Approximate values from a learned model for materials that may not exist

Within ML-r2SCAN+rVV10 with HSE06 band edges, Ir(001)/Ti-terminated CaTiO₃(010) is found to have a Schottky barrier height for electrons of 0.92 eV.
monolayer HfS2 on Mo(111) was studied in ML-r2SCAN+rVV10 with HSE06 band edges (remark: this method failed a lab check), where its Schottky barrier height for electrons equals 0.38 eV.